Formula & Symmetry & Case & Functional & Result \\
\hline
ScMoIn4(010) surface & Cm & - & an ML model of the study of adsorption in HSE06 (starting from r2SCAN's structures) & adsorption energy of S by HSE06 -2.33 eV \\
Co3Si2Sn2Rh(001) surface & P4/mmm & - & ML-RPBE & adsorption energy of CO by RPBE -0.17 eV \\
SnNbO4(100) surface & Cmmm & - & ML-RPBE & adsorption energy of O by RPBE 0.71 eV \\
MgZn2Ga6(100) surface & C2/c & - & ML-RPBE & adsorption energy of N by RPBE 0.41 eV \\
YMgZn17(10-11) surface & R3m & - & ML-RPBE & adsorption energy of NH2 by RPBE -0.33 eV \\
Ti3NbMn8 & P3m1 & (20-21) surface & an ML model of the study of adsorption in HSE06+D4 (starting from r2SCAN's structures) & adsorption energy of H by HSE06+D4 -1.12 eV \\
IrPtB & Fdd2 & (010) surface & an ML model of the study of adsorption in HSE06 (starting from r2SCAN's structures) & adsorption energy of H by HSE06 -0.78 eV \\
ScAl5Cu5Pt(11-1) surface & C2/m & - & ML-r2SCAN & adsorption energy of OH by r2SCAN -1.75 eV \\
Pr2C2I(010) surface & C2/c & - & ML-RPBE & adsorption energy of H by RPBE -0.16 eV \\
CdSiP2 chalcopyrite(110) surface & - & - & an ML model of the study of adsorption in HSE06 (starting from r2SCAN+rVV10's structures) & adsorption energy of S by HSE06 -0.21 eV \\
ZnWSi(20-1) surface & C2/m & - & ML-RPBE & adsorption energy of Cl by RPBE -1.07 eV \\
Sc4Rh3Ga(111) surface & P4/mmm & - & ML-RPBE & adsorption energy of N by RPBE -1.16 eV \\